Approximate values from a learned model for materials that may not exist:

Calculations on Cr3Te4 (2L) with ML-r²SCAN+rVV10 (remark: this method failed a lab check) yield a work of adhesion (W_ad) of 0.39 J/m^2.